Machine-learning estimates, not calculations

zinc blende BN, Re-Sr pair (ReB–SrB) / estimated DFT-HSE06 (remark: shallow levels aren't counted) / (+/0) defect level above the top of the valence band: 3.25 eV
monoclinic Ga2O3, Cl-Se pair (ClO–SeO) / ML-predicted DFT-HSE06 (remark: shallow levels aren't counted) / (3+/+) defect level above the top of the valence band: 1.2 eV